Crystal  Symmetry  Method  Result
monoclinic AgCrLaO<sub>6</sub>Sr  Pc  ML-r2SCAN+U  energy width of the spin-wave spectrum 7.4 meV
Rb2S2  P-62m  ML-r2SCAN+rVV10 and r2SCAN  maximum longitudinal piezoelectric coefficient d<sub>33</sub>* 2.5 pC/N